Estimated by a model fitted to DFT

ML-predicted r2SCAN+rVV10 predicts that rhombohedral CaMgC2O6 (10-14) covered by cubic Li2Te (111) has a work of separation (WoS) of 0.69 J m⁻². ML-predicted r2SCAN+rVV10 predicts that orthorhombic BaZnF4 (010) covered by tetragonal Ni3P (100) (remark: this method failed a lab check: work of separation) has a work of separation (WoS) of 0.58 J m⁻². ML-predicted r2SCAN+rVV10 predicts that hexagonal WC (10-11) covered by hcp Os (10-10) has a work of separation (WoS) of 5.47 J m⁻². ML-predicted r2SCAN+rVV10 gives Ru (0001) bonded to MoSi2 (101) (remark: this method has passed no lab check, and failed one on pairs that react) an interfacial cleavage energy of 4.6 J m⁻². ML-predicted r2SCAN+rVV10 predicts that hexagonal WC (11-20) covered by orthorhombic AuSn4 (001) has a work of separation (WoS) of 2.38 J m⁻². ML-predicted r2SCAN+rVV10 gives trigonal CaI2 (0001) covered by tetragonal CrO2 (101) (remark: this method failed a lab check: work of separation) a work of separation (WoS) of 0.29 J m⁻². ML-predicted r2SCAN+rVV10 gives TiAl (101) bonded to OsB2 (210) (remark: this method has passed no lab check, and failed one on pairs that react) an interfacial cleavage energy of 3.95 J m⁻². ML-predicted r2SCAN+rVV10 predicts that C2/m TaSb2(10-1) on I4/mmm In(101) has a work of separation (WoS) of 0.92 J m⁻². ML-predicted r2SCAN+rVV10 predicts that Pm-3m HoHg(100) on R-3m RbHoSe2(0001) (remark: this method failed a lab check: work of separation) has a work of separation (WoS) of 0.33 J m⁻². ML-predicted r2SCAN+rVV10 gives Ta (110) bonded to VSi-terminated V3Si (001) (remark: this method has passed no lab check, and failed one on pairs that react) an interfacial cleavage energy of 4.9 J m⁻². ML-predicted r2SCAN+rVV10 gives P-3m1 HfS2(0001) on P21/m V2O5(001) a work of separation (WoS) of 0.23 J m⁻². ML-predicted r2SCAN+rVV10 predicts that tetragonal CuMnAs (100) covered by cubic TiN (100) has a work of separation (WoS) of 1.69 J m⁻². ML-predicted r2SCAN+rVV10 gives orthorhombic GdAlO3 (110) covered by orthorhombic MgB4 (001) a work of separation (WoS) of 2.16 J m⁻². ML-predicted r2SCAN+rVV10 gives P63/mmc Ti2AlN(0001) on R-3 CaPdF6(11-20) (remark: this method failed a lab check: work of separation) a work of separation (WoS) of 6.78 J m⁻². ML-predicted r2SCAN+rVV10 predicts that trigonal Se (10-10) covered by cubic LiI (111) has a work of separation (WoS) of 0.26 J m⁻². ML-predicted r2SCAN+rVV10 gives orthorhombic ZrPtGe (100) covered by orthorhombic Cr3C2 (001) a work of separation (WoS) of 4.14 J m⁻². ML-predicted r2SCAN+rVV10 predicts that Pnnm Pd2B(101) on Fm-3m YH2(110) has a work of separation (WoS) of 2.75 J m⁻². ML-predicted r2SCAN+rVV10 predicts that cubic LiI (100) covered by tetragonal TiAl (110) (remark: this method failed a lab check: work of separation) has a work of separation (WoS) of 0.39 J m⁻². ML-predicted r2SCAN+rVV10 predicts that cubic ZrIr3 (100) covered by cubic MgPd (111) has a work of separation (WoS) of 3.78 J m⁻². ML-predicted r2SCAN+rVV10 predicts that hexagonal NdGa2 (0001) covered by hexagonal Nb3Te4 (10-10) has a work of separation (WoS) of 1.8 J m⁻². ML-predicted r2SCAN+rVV10 predicts that hexagonal YB2 (11-20) covered by CsCl-type YbIn (100) has a work of separation (WoS) of 2.65 J m⁻². ML-predicted r2SCAN+rVV10 gives kagome CoSn (10-10) covered by L21 Co2FeAl (100) a work of separation (WoS) of 3.19 J m⁻². ML-predicted r2SCAN+rVV10 predicts that body-centered tetragonal In (110) covered by cubic LaSe (100) has a work of separation (WoS) of 1.15 J m⁻². ML-predicted r2SCAN+rVV10 gives Fm-3m Pt(110) on Cmcm YSi(001) a work of separation (WoS) of 5.13 J m⁻². ML-predicted r2SCAN+rVV10 predicts that C2/m CoGe(001) on R-3m Ge4As2Te7(0001) (remark: this method failed a lab check: work of separation) has a work of separation (WoS) of 1.52 J m⁻². ML-predicted r2SCAN+rVV10 predicts that orthorhombic Co2Si (001) covered by tetragonal Hf3Ge2 (111) has a work of separation (WoS) of 4.09 J m⁻². ML-predicted r2SCAN+rVV10 gives Imma BaAg2(011) on P42/nmc ZrO2(001) (remark: this method failed a lab check: work of separation) a work of separation (WoS) of 0.85 J m⁻². ML-predicted r2SCAN+rVV10 predicts that tetragonal Nb3Si2 (111) covered by orthorhombic CaAg (010) has a work of separation (WoS) of 2 J m⁻². ML-predicted r2SCAN+rVV10 gives P63/mmc Dy(0001) on I4/mmm TiAl3(101) a work of separation (WoS) of 2.86 J m⁻². ML-predicted r2SCAN+rVV10 gives Im-3m Fe(110) on Im-3m Mo(110) a work of separation (WoS) of 5.13 J m⁻². ML-predicted r2SCAN+rVV10 gives I41/amd Mo2N(001) on P4/nmm ThOTe(001) (remark: this method failed a lab check: work of separation) a work of separation (WoS) of 1.09 J m⁻². ML-predicted r2SCAN+rVV10 predicts that La (001) bonded to B-terminated MgB2 (0001) (remark: this method has passed no lab check, and failed one on pairs that react) has an interfacial cleavage energy of 4.25 J m⁻².